According to ML-r2SCAN+rVV10, MgMn2Bi4 (Cmcm) has an E_f of 0.0 eV/atom.
According to ML-r2SCAN meta-GGA, CaLaPt10 (Pmmm) has an E_f of -0.7 eV/atom.
At the ML-r2SCAN+rVV10 level, Au3SiTe4 (Pmn21) shows an E_f of 0.0 eV/atom.
According to ML-r2SCAN meta-GGA, Ta2MnIn (P4/mmm) has an E_f of 0.1 eV/atom.
At the ML-r2SCAN meta-GGA level, Fe2Cu5Pt4Au (Pm) shows an E_f of -0.2 eV/atom.
At the ML-r2SCAN meta-GGA level, ThB2 (P63/mmc) shows an E_f of -0.5 eV/atom.
At the ML-r2SCAN+rVV10 level, KEuGeS4 (P4mm) shows an E_f of -1.3 eV/atom.
At the ML-r2SCAN meta-GGA level, Ni3PtGa3Al (P4mm) shows an E_f of -0.5 eV/atom.
At the ML-r2SCAN meta-GGA level, MnAl2Ni10P2RuRh (Cm) shows an E_f of -0.4 eV/atom.
At the ML-HSE06 hybrid DFT level, RbCd(SCAs)3 (P21/c) shows an E_f of -0.1 eV/atom.
At the ML-r2SCAN+rVV10 level, Mn2IrH4Br (P-4m2) shows an E_f of -0.2 eV/atom.
At the ML-r2SCAN+U level, Mn6OF11 (Amm2) shows an E_f of -2.8 eV/atom.
At the ML-r2SCAN meta-GGA level, La2Pd2Pt6P (Amm2) shows an E_f of -1.0 eV/atom.
At the ML-r2SCAN meta-GGA level, MgNi4In6 (I-42m) shows an E_f of -0.2 eV/atom.
According to ML-r2SCAN meta-GGA, NbAsH2O6 (C2/c) has an E_f of -1.7 eV/atom.
At the ML-HSE06 hybrid DFT level, B21C2 (C2/m) shows an E_f of -0.1 eV/atom.